Crystal & Method & Remark & Separation work [J/m2] \\
\hline
R-3m PtCoO2(01-12) on R-3m As(0001), fit 2 & ML-r2SCAN+rVV10 & this method failed a lab check & 1.0 \\